These calculated values have been blurred a little, so none is exact.

We report the approximate r2SCAN+rVV10 with HSE06 band edges conduction band lineup (ZrCl2 measured from CdP2) for rhombohedral ZrCl2(0001)/orthorhombic CdP2(110) as about 0.03 eV.
The approximate r2SCAN+rVV10 with HSE06 band edges conduction band lineup (HfO2 measured from InSb) for t-HfO2(101)/cubic InSb(110) is about 1.30 eV.
If approximate r2SCAN+rVV10 with HSE06 band edges is used for orthorhombic AgCuS(001)/ε-GaSe(0001), the resulting conduction band lineup (AgCuS measured from GaSe) is 0.3 eV.
In the case of tetragonal SrO2(001)/trigonal Hf2N2S(01-11), the conduction band lineup (SrO2 measured from Hf2N2S) from approximate r2SCAN+rVV10 with HSE06 band edges is 0.57 eV.
For the conduction band lineup (VFeSb measured from Zn2SnO4) for cubic VFeSb(110)/orthorhombic Zn2SnO4(001) [spinel (100)], the approximate r2SCAN+rVV10 with HSE06 band edges value is 1.11 eV.
